Estimated by a model fitted to DFT

Compound & Space group & System & Method & Remark & Result \\
\hline
monoclinic HfO2 & - & Ti on the Hf sublattice and a single Be interstitial on neighbouring sites & ML-HSE06 & shallow levels aren't counted & transition level above valence band (+2/+1) 3.01 eV \\
θ-Al2O3 & - & Na on Al's site next to interstitial Co & ML-predicted HSE06 & shallow levels aren't counted & energy of the +2/+1 transition above the valence band top 0.18 eV \\
β-Ga2O3 & - & Ga interstitial paired with a Ga atom at an interstitial site & estimated HSE06 & shallow levels aren't counted & thermodynamic charge transition level (+4/+2) from the valence band 3.08 eV \\
HfZrO4 & Pc & Ge substituting for Zr and the Y_Zr substitutional defect side by side, an ordered alloy & surrogate HSE06 & shallow levels aren't counted & transition level above valence band (+1/0) 0.58 eV \\
In0.5Ga0.5As, with In and Ga in alternate (001) planes (the real alloy is mostly random) & - & Br_As-O_As pair & ML-predicted HSE06 & shallow levels aren't counted & transition level above valence band (+3/+1) 0.37 eV \\
rutile TiO2 & P42/mnm & Zn_Ti substitution beside aluminum at a titanium site & ML-estimated HSE06 & shallow levels aren't counted & thermodynamic charge transition level (0/-1) from the valence band 0.53 eV \\
bixbyite In2O3 & - & N occupying one O site directly beside one As atom in place of a host In atom & ML-predicted HSE06 & shallow levels aren't counted & ε(+6/+5) − E_V 0.28 eV \\
beta-Si3N4 & - & Ga on Si's site next to Te on N's site & ML-predicted HSE06 & shallow levels aren't counted & thermodynamic 0/-2 level above the valence band 5.2 eV \\
zircon-type ZrSiO4 & - & Al on Si's site next to Mn on Si's site & ML-estimated HSE06 & shallow levels aren't counted & transition level above valence band (+1/0) 0.98 eV \\
cubic Sc2O3 & Ia-3 & Ga on Sc's site next to Ti on Sc's site & ML-HSE06 & shallow levels aren't counted & transition level above valence band (+1/0) 4.06 eV \\
zinc-blende ZnS & F-43m & Re on Zn's site next to interstitial H & estimated HSE06 & shallow levels aren't counted & thermodynamic charge transition level (+1/0) from the valence band 1.53 eV \\
tetragonal SrTiO3 & I4/mcm & Ta at a site normally held by Ti and Cu substituting for Sr side by side & surrogate HSE06 & shallow levels aren't counted & +1/0 level, VBM-referenced 1.07 eV \\
hafnon (HfSiO4) & - & P on the O sublattice with Sn on the Si sublattice as its nearest neighbour & ML-predicted HSE06 & shallow levels aren't counted & +7/+5 thermodynamic level (from VBM) 0 eV \\
4H-SiC & P6₃mc & complex formed by C-site vanadium and antisite C on the Si sublattice & surrogate HSE06 & shallow levels aren't counted & E(+/0) - E_VBM 1.6 eV \\
zinc-blende InP & - & C at a site normally held by P immediately neighbouring one Nb atom in place of a host In atom & estimated HSE06 & shallow levels aren't counted & transition level above valence band (+1/0) 1.12 eV \\
orthorhombic Si2N2O & - & nearest-neighbor pair of Se on the O site and a N atom occupying an O site & surrogate HSE06 & shallow levels aren't counted & transition level above valence band (+2/+1) 0.48 eV \\
α-quartz SiO2 & - & Li on the Si site paired with a Se atom occupying an O site & ML-HSE06 & shallow levels aren't counted & (0/-1) level measured from the valence band maximum 2.94 eV \\
hexagonal La2O3 & - & Mn atom at an interstitial site beside Ge in place of one La atom & estimated HSE06 & shallow levels aren't counted & energy of the -3/-4 transition above the valence band top 4.89 eV \\
diamond & - & single Mg atom replacing C directly beside one O atom in an interstitial position & estimated HSE06 & shallow levels aren't counted & transition level above valence band (+1/0) 1.21 eV \\
wurtzite GaN & - & nearest-neighbor pair of an extra, interstitial oxygen atom and indium on the gallium site & ML-estimated HSE06 & shallow levels aren't counted & position of the 0/-2 level above the VBM 2.48 eV \\
wurtzite AlN & P63mc & single Si atom replacing Al next to Nb substituting for Al & estimated HSE06 & shallow levels aren't counted & thermodynamic +2/+1 level above the valence band 3.27 eV \\
silicon & - & interstitial Fe beside a S atom occupying a Si site & ML-estimated HSE06 & shallow levels aren't counted & thermodynamic charge transition level (+2/+1) from the valence band 0.32 eV \\
bulk 2H-WSe2 & - & Re_W-Ni_i complex & ML-predicted HSE06 & shallow levels aren't counted & energy of the +1/0 transition above the valence band top 0.9 eV \\
zinc-blende GaAs & - & vacancy of Ga next to interstitial Cr & estimated HSE06 & shallow levels aren't counted & transition level above valence band (-1/-2) 1.11 eV \\
B4 ZnO & - & S_O-Ta_Zn complex & surrogate HSE06 & shallow levels aren't counted & +2/+1 level, VBM-referenced 2.11 eV \\
monoclinic ZrO2 & - & nearest-neighbour configuration of interstitial Be and the Zr vacancy & ML-estimated HSE06 & shallow levels aren't counted & 0/-2 level relative to the VBM 1.52 eV \\
SiGe, ordered as zinc blende (the real alloy is random) & - & nearest-neighbor pair of oxygen substituting for germanium and gallium in place of one silicon atom & ML-estimated HSE06 & shallow levels aren't counted & +1/0 level, VBM-referenced 0.67 eV \\
tungstenite (WS2) & P63/mmc & Mo_W-W_i complex & ML-HSE06 & shallow levels aren't counted & transition level above valence band (+1/0) 1.09 eV \\
rutile SnO2 & - & nearest-neighbour configuration of one Si atom in place of a host Sn atom and one C atom in an interstitial position & ML-predicted HSE06 & shallow levels aren't counted & +2/0 thermodynamic level (from VBM) 2.74 eV \\
CaF2 & Fm-3m & nearest-neighbour configuration of O occupying one F site and the N_F substitutional defect & surrogate HSE06 & shallow levels aren't counted & thermodynamic -2/-3 level above the valence band 6.06 eV \\
zinc-blende ZnTe & - & Ti on the Zn site beside Ga in place of one Zn atom & ML-HSE06 & shallow levels aren't counted & +3/+2 level, VBM-referenced 0.13 eV \\
periclase (MgO) & - & first-neighbour pair formed by Sn at a site normally held by Mg and the C-on-O substitution & surrogate HSE06 & shallow levels aren't counted & position of the +6/+4 level above the VBM 0.76 eV \\